Machine-learning estimates for possibly hypothetical materials (not simulated directly).

- ZnSiO3 (space group R-3, #148), Cl-for-O substitution (ClO): ML-r²SCAN with HSE06 band edges (remark: further charges may be stable) trap level Et − Ev (+1/0) 5.7 eV
- LiBaP3O6N3H3 (space group C2/m): ML-r²SCAN electronic part of the relative permittivity (εel) 2.7
- Rb3ICl2O9 (space group P43212, #96): ML-r²SCAN me* 2.0 m_e
- film of BeS(110) on CuGaSe2(101): ML-r²SCAN+rVV10 with HSE06 band edges valence band offset (BeS relative to CuGaSe2) -1.7 eV
- YV2Fe5Co5 (space group Imm2, #44), (312) facet: ML-r²SCAN electron work function 4.0 eV
- ScNi2(100) on top of Bi2Te2S(0001): ML-r²SCAN+rVV10 (remark: this method failed a lab check) work per unit area to separate the interface into two free surfaces 2.0 J/m²
- Ag2MgSiS4 (space group P-42m, #111), (001) facet: ML-r²SCAN+rVV10 VBM depth below vacuum 5.1 eV
- a-Sn0.77Zn0.12Al0.11O1.82: ML-r²SCAN (remark: a learned potential made the glass) DC dielectric constant 14
- CaMgCoGe2 (space group I-4m2, #119): ML-r²SCAN bulk modulus 68 GPa
- In0.6875Ga0.3125As0.5625P0.4375/Zn0.5Mg0.5S0.875Se0.125 heterostructure, (110) orientation, at the in-plane lattice constant of GaP: ML-HSE06+SOC (remark: this method failed a lab check) valence band offset (In0.6875Ga0.3125As0.5625P0.4375 relative to Zn0.5Mg0.5S0.875Se0.125) 2.1 eV
- Hf2ON2 (space group I4/mmm, #139): ML-r²SCAN bulk modulus 167 GPa
- SrZr0.5Hf0.5O3/BaSn0.25Ti0.75O3 on Sr0.5Pb0.5Hf0.75Sn0.25O3(001): an ML model of a dielectric-dependent hybrid+SOC (remark: this method failed a lab check) conduction band offset (BaSn0.25Ti0.75O3 relative to SrZr0.5Hf0.5O3) -2.2 eV
- YS2 (space group P63/mmc, #194), neutral S vacancy (VS), sulfur chemical potential at its upper limit: ML-r²SCAN+rVV10 formation enthalpy 0.5 eV
- Lu2HfSnS6 (space group C2/m, #12): ML-HSE electronic part of the relative permittivity (εel) 7.0
- Au, dilute limit of Ag doping: ML-r²SCAN solution enthalpy referenced to the pure solute element -0.2 eV
- amorphous Si78Mo22: ML-r²SCAN (remark: a learned potential made the glass) material density 4.9 g cm⁻³
- VNi2PdO5 (space group C2/m, #12): ML-r²SCAN+U+rVV10 shear modulus 49 GPa
- Ba2Sr2TeN2 (space group I-4, #82): ML-r²SCAN+rVV10 shear modulus 22 GPa
- SmRh(100) on SrF2(111): ML-r²SCAN+rVV10 with HSE06 band edges (remark: this method failed a lab check; 4f levels left out) n-type barrier height 2.3 eV
- ZnP2 (space group P21/c, #14), S-for-P substitution (SP): ML-r²SCAN with HSE06 band edges (remark: further charges may be stable) trap level Et − Ev (0/-1) 1.0 eV
- β-Al0.75In0.25GaO3/β-Al1.5In0.25Ga0.25O3 heterostructure, (010) orientation, at the in-plane lattice constant of β-AlIn0.5Ga0.5O3: an ML model of a dielectric-dependent hybrid+SOC (remark: this method failed a lab check) conduction band offset (β-Al1.5In0.25Ga0.25O3 relative to β-Al0.75In0.25GaO3) 0.4 eV
- AgIn2AsSe2 (space group I-4m2, #119), (001) facet: ML-r²SCAN VBM depth below vacuum 5.5 eV
- HgB4As4S (space group I-4, #82): ML-HSE electronic part of the relative permittivity (εel) 11
- Sc4Ir2Ga (space group Fd-3m, #227): ML-r²SCAN formation energy from the elements -0.9 eV atom⁻¹